Estimated by a model fitted to DFT

- Mo (111) with a LaH2 (111) overlayer: ML-estimated r2SCAN+rVV10 separation work 2.35 J/m^2
- P63/mmc PtSb(10-11) on C2/m TiO(20-1): ML-estimated r2SCAN+rVV10 separation work 3.57 J/m^2